Neural-network predictions (not calculations).

At the ML-DFT (r2SCAN) level, TiIr3Zn2 (Cmmm, No. 65) shows a plasma energy in r2SCAN of 4.56 eV. At the ML model of the study of a defect (r2SCAN, against HSE06's band edges) level, interstitial F in Ga2SiTeC2 (I-42d) (remark: further charges may be stable) shows a defect's formation energy in mid-gap, under the growth that favours it of 2.86 eV. At the ML model of a dielectric-dependent hybrid+SOC level, β-(AlxGa1−x)2O3 (x = 0.25)/β-Al0.5In0.25Ga1.25O3 on a (001) β-Al0.75Ga1.25O3 substrate (remark: this method failed a lab check) shows an electron barrier from the first layer into the second of -0.25 eV. According to ML-DFT (r2SCAN), ScIn3Si4O14 (P-42_1m, No. 113) has a formation energy of -2.71 eV/atom. According to ML-hybrid DFT (HSE06), Zr12ZnCr9Pt5 (Pbcm) has an estimated band gap of 0.00 eV. According to ML-DFT (r2SCAN), Ra2YbB6O12 (R-3, No. 148) has a formation energy of -2.88 eV/atom. According to ML-DFT (r2SCAN), non-crystalline Hf0.68Sr0.24Si0.08O1.76 (remark: a learned potential made the glass) has a static dielectric constant of 15.5. At the ML-DFT (r2SCAN) level, a single Pd ↔ Hg site swap in LaPd2Hg3 (P6/mmm, No. 191) (charge: 0) shows an energy to exchange two nearby atoms of 0.39 eV. At the ML-r2SCAN+rVV10 level, non-crystalline Si0.68K0.13Ge0.12Mg0.07O1.735 (remark: a learned potential made the glass) shows a density of 2.48 g/cm³. At the ML-r2SCAN with HSE06 band edges level, the plutonium self-interstitial (Pu_i) in Li2YPuF8 (I-4, No. 82) (in the growth environment that most promotes this defect) (remark: further charges may be stable) shows a formation energy with Fermi level in mid gap of 2.76 eV. According to ML-DFT (r2SCAN), AgZn on GaAs(001) has an interface energy of 0.79 J/m². According to ML-r2SCAN+rVV10, two-layer I2Te2S (remark: this method failed a lab check) has a work of separation of 0.264 J/m². According to ML-DFT (r2SCAN), a crystalline AlW electrode on a-Al2O3, interfacial oxygen 2 nm⁻² (remark: a learned potential made the glass; this method failed a lab check) has an effective work function of 4.02 eV. At the ML-DFT (r2SCAN) level, a Ta3Tl electrode on a-SiO2 (remark: a learned potential made the glass) shows a unrelaxed work of separation of 0.65 J/m². According to ML-r2SCAN+rVV10, In3Se4Br (Cm) has a shear modulus of 14.0 GPa. At the ML-r2SCAN with HSE06 band edges level, the oxygen vacancy (V_O) in Sr3ZnCoO6 (C2/c, No. 15) (remark: further charges may be stable) shows a transition level above valence band (+1/0) of 2.00 eV.